Approximate values from a learned model for possibly hypothetical materials

When Sr2GeSe4(010) deposited on CuBS2(101) is calculated with ML-r2SCAN+rVV10 with HSE06 band edges, the valence band lineup (Sr2GeSe4 measured from CuBS2) is -0.47 eV. We ran ML-r2SCAN+rVV10 with HSE06 band edges on CsAu(110) deposited on Ba3As2O8(0001) and found that its valence band lineup (CsAu measured from Ba3As2O8) is 3.28 eV. When RuAs2(001) deposited on NaF(100) is calculated with ML-r2SCAN+rVV10 with HSE06 band edges, the valence band lineup (RuAs2 measured from NaF) is 4.58 eV. When BP(110) deposited on Cu3NbS4(100), fit 2 is calculated with ML-r2SCAN+rVV10 with HSE06 band edges, the valence band lineup (BP measured from Cu3NbS4) is 0.12 eV. When I-42m Cu2ZnSiTe4(001) on R3m InSe(0001) is calculated with ML-r2SCAN+rVV10 with HSE06 band edges, the valence band lineup (Cu2ZnSiTe4 measured from InSe) is 1.23 eV. When La2O2Te(103) deposited on ZnSe(110) is calculated with ML-r2SCAN+rVV10 with HSE06 band edges, the valence band lineup (La2O2Te measured from ZnSe) is 0.73 eV. When NaF(100) deposited on SrTe(100) is calculated with ML-r2SCAN+rVV10 with HSE06 band edges, the valence band lineup (NaF measured from SrTe) is -5.25 eV. We ran ML-r2SCAN+rVV10 with HSE06 band edges on MnF2(100) deposited on MgH2(110) and found that its valence band lineup (MnF2 measured from MgH2) is -0.12 eV.